Estimates, from a fitted model

# ML-estimated band gap E_g [eV]; ML-estimated compression modulus [GPa]
SnNiBaSe4 1.1 33
MnCs2H9 3.4 13
CuPrMgS3 2.2 67
Fe0.99CuMn0.01O2 [R-3m] 1.3 150
SbGaTe2O8 3.9 53
Mg2SiGeP4 2.1 76
AgBiTe2S6 1.3 29
MnGe2S2N2 2.8 72
Mn3Pr2Sb4Se12 0.75 46
La2NiO2.075N2.075 1.1 130
PbRb4I6 3.2 10
C2Hg2H3SClN4 3.4 23
Hf3ScCd2BiS11 1.6 65
NdNaCs2I6 3.6 13
SmZn0.99Co0.01AsO 1.9 90
YAgSi2O6 4.6 100
InSbI5.94Br0.06 2.0 11
Se2CuIF 1.6 23
CdBaGeSe4 2.6 30
Mg0.59Mn0.41SiN2 4.0 180
RbPt2HgFeSe5 1.0 27
FeCl3O9 3.0 23
V2Sb0.54O2.46 0.11 130
Ir6In32S20.95B0.05 1.5 61
Cs2Cd3Se4 2.7 23
CdGdRbS3 3.4 33
Ge4P4Ru 1.5 110
MgBiClO2 3.7 49
Y0.02Gd1.98Sn2O7 4.9 190
In2SiSe3 1.5 22
CaO2PSb [Pnma] 1.8 51
K2Si0.08Sn0.92Au2S4 [P-1] 2.7 17